Surrogate-model predictions

* wurtzite ZnO (P63mc), Ge occupying one Zn site directly beside one Cl atom in place of a host O atom: ML-predicted HSE06 binding energy (positive if they attract) (between neutral defects) 0.05 eV
* α-quartz SiO2, nearest-neighbor pair of interstitial O and Mg substituting for Si: ML-predicted HSE06 (remark: shallow levels aren't counted) thermodynamic charge transition level (-1/-2) from the valence band 4.4 eV
* LaAlO3 (R-3c), diffusing Fe interstitials with charge +1, rhombohedral: estimated r2SCAN migration barrier 1.88 eV
* baddeleyite (ZrO2), S replacing an O atom beside La in place of one Zr atom: surrogate HSE06 energy released by the reaction La_Zr(-1) + S_O(-1) → La_Zr–S_O(-2) 0.31 eV
* β-Si3N4, Al_Si substitutional defect in the first coordination shell of the Sn-on-Si substitution: ML-estimated HSE06 (remark: shallow levels aren't counted) -1/-3 level relative to the VBM 4.64 eV
* baddeleyite-type HfO2, F on O's site next to La on Hf's site: ML-estimated HSE06 (remark: shallow levels aren't counted) energy of the 0/-2 transition above the valence band top 5.6 eV
* bixbyite In2O3 (Ia-3), Hf on In's site next to P on O's site: ML-estimated HSE06 (remark: shallow levels aren't counted) +4/+2 thermodynamic level below the CBM 1.31 eV
* cubic Sc2O3, Fe at an interstitial site and a single Na atom replacing Sc on neighbouring sites: ML-predicted HSE06 binding energy of the +1 complex 2.4 eV